| Formula | Space group | Functional | Remark | Predicted energy band gap [eV] |
|---|---|---|---|---|
| Cs$_6$Ca$_5$Mg$_6$Ge$_4$P$_7$ | P4/mmm | ML-DFT-HSE06 | - | 0.00 |
| BaMgCoN2 | C2/m | ML-DFT-HSE06 | - | 1.70 |
| FrRbLiAcBr$_6$ | P4$_2$/mmc | ML-G0W0 with spin-orbit coupling | - | 6.54 |
| Bi$_8$As$_{16}$O$_{35}$ | P1 | ML-DFT-HSE06 | - | 3.37 |
| La$_7$Mn$_7$ZrO$_{24}$ | R3 | ML-DFT-HSE06 | - | 0.11 |
| SmBe$_2$H$_7$ | P4$_1$2$_1$2 | ML-DFT-HSE06 | 4f levels left out | 3.47 |
| K$_2$AgTe$_2$PbBr$_6$ | Cmc2$_1$ | ML-DFT-HSE06 | - | 0.41 |
| ordered Sc$_{0.5}$In$_{0.5}$N | Pmc2$_1$ | ML-DFT-HSE06 | - | 2.69 |
| Ne$_2$SrYTe$_3$Au | P$\bar{1}$ | ML-DFT-HSE06 | - | 1.64 |
| C$_7$H$_{11}$N$_3$O$_2$S | P$\bar{1}$ | ML-DFT-HSE06 | - | 3.92 |
| CaTa$_2$MoO$_8$ | Cmmm | ML-DFT-HSE06 | - | 1.35 |
| Be$_2$H$_2$Te | Cm | ML-DFT-HSE06 | - | 3.54 |
| Ba$_3$Hf$_2$Ta$_2$O$_{12}$ | Pn$\bar{3}$m | ML-DFT-HSE06 | - | 4.42 |
| Mg$_{28}$H$_{26}$Cu$_2$P$_6$S$_4$ | P$\bar{1}$ | ML-DFT-HSE06 | - | 1.48 |
| MgReN$_3$ | Cc | ML-DFT-HSE06 | - | 2.66 |
| CaScCo$_3$O$_7$ | P2$_1$ | ML-DFT-HSE06 | - | 2.88 |
| ErOF | Pca2$_1$ | ML-DFT-HSE06 | 4f levels left out | 6.99 |
| Ge$_3$Sb$_4$As$_4$S$_{15}$ | Pbam | ML-DFT-HSE06 | - | 1.93 |
| Li$_3$NbS$_4$ | I4$_1$/amd | ML-DFT-HSE06 | - | 2.15 |
| K$_2$Mn$_6$GeS$_5$ | Fmm2 | ML-DFT-HSE06 | - | 1.94 |
| Li2AgSiO4 | P21 | ML-DFT-HSE06 | - | 1.90 |
| Na23Ca6Zn | Fm-3m | ML-DFT-HSE06 | - | 0.00 |
| C$_{11}$H$_8$ClN$_3$O | P$\bar{1}$ | ML-DFT-HSE06 | - | 3.49 |
| VO(AsO$_4$) | P2$_1$/c | ML-DFT-HSE06 | - | 3.83 |